Estimates for ideal, clean interfaces

{"compound": "LaNi₂(111) (Fd-3m) on top of TaNi₂(112) (I4/mmm)", "method": "ML-predicted r2SCAN+rVV10", "ideal work of separation (W_sep) [J m⁻²]": 3.4}